Estimates, from a fitted model

Columns: ML-estimated volume per atom [Å³]; ML-estimated heat of formation [eV/at.]; ML-estimated Debye temperature [K]; ML-estimated bulk modulus [GPa]; ML-estimated thermal conductivity λ [W m⁻¹ K⁻¹]
K11MnS14Ta3 = 28.2 -1.4 200 22.3 0.97
Ba4Br2Ge3Se9 = 31.2 -1.4 179 27.9 0.59
Cu3PYb = 14.58 -0.57 278 109 12.7
Ge2HoO7V = 12.22 -2.6 463 136 3.86
Co2H2Hg2O11Se2 = 12.43 -0.9 263 61 1.52
CaF6GaRb = 15.57 -3.4 327 41.7 2.24
N9NbZn7Zr2 = 12.31 -0.74 464 154 4.34
Cu3Bi6S10F = 22.2 -0.47 206 52 0.59
GeS3Sr = 24.5 -1.3 270 38.0 1.20
Bi2Cr3O12 = 14.40 -1.5 264 44.5 1.73
La2Ga0.3201In0.0099SbS5 = 24.2 -1.7 259 52 0.93
Bi2Pd0.97Li0.03 = 24.7 -0.22 143 62 18.4
Au4F4Tb5 = 19.08 -2.2 236 91 15.3
O6P2Zn3 = 13.54 -2.1 341 57 2.77
As2Ca8N2O4Si = 18.09 -2.2 422 77 2.47
PSeAu2 [Fm-3m] = 20.3 -0.08 135 63 3.99
Al2Fe = 13.07 -0.30 596 134 9.2
F3H4LiO6SV4 = 10.37 -2.2 454 74 2.92
CsRu0.01Tc0.99O4 = 20.6 -1.8 169 17.3 1.42
NdSb5Ir = 25.6 -0.60 237 88 6.5
K6O23Si10 = 12.85 -3.0 580 84 3.26
BiCu6S6 = 17.84 -0.26 248 69 0.76
H6N11Rb3Si6 = 12.34 -0.9 474 60 3.37
AlCu2Pt = 13.10 -0.49 310 173 64
LaNa3As3Pb3O15 = 14.65 -1.8 312 66 1.32
Ca3FeMnO6 = 12.04 -2.7 498 136 2.64
Ag21O16Te12Tl3 = 19.84 -0.47 149 47.1 0.88
BaF14H2P2 = 13.33 -2.8 235 17.5 1.18
NiSe3Br3O2 = 24.5 -0.56 153 15.7 1.60
CuLiSe = 16.35 -0.8 303 57 2.00
Fe3Li2O10Rb2V2 = 13.90 -2.1 354 58 2.28
Si36P2PdCl2F30 = 17.76 -1.7 332 30.4 2.62